Fe (110) on Nb2B3 (010)
functional: ML-r²SCAN+rVV10
remark: this method failed a lab check
interface separation energy: 4.41 J m⁻²

Nb3Si (100) on hexagonal GaN (11-20)
functional: ML-r²SCAN+rVV10
remark: this method failed a lab check
interface separation energy: 2.94 J m⁻²

TlAlF4 (001) on AlGaN2 (100) [wurtzite (11-20)]
functional: ML-r²SCAN+rVV10
remark: this method failed a lab check
interface separation energy: 0.54 J m⁻²

NbAs (001) on CuPN2 (101)
functional: ML-r²SCAN+rVV10
remark: this method failed a lab check
interface separation energy: 3.63 J m⁻²

F-43m GaAs(110) on 4H SiC(0001)B, fit 2
functional: ML-r²SCAN+rVV10
remark: this method failed a lab check
interface separation energy: 2.04 J m⁻²

BaSnO3 (110) on DyCl3 (001), lattice match 2
functional: ML-r²SCAN+rVV10
remark: this method failed a lab check
interface separation energy: 0.80 J m⁻²

Nb (100) on Rb2S (110)
functional: ML-r²SCAN+rVV10
remark: this method failed a lab check
interface separation energy: 1.00 J m⁻²

Si3Ge (210) [diamond structure (310)] on MnPt (001)
functional: ML-r²SCAN+rVV10
remark: this method failed a lab check
interface separation energy: 3.43 J m⁻²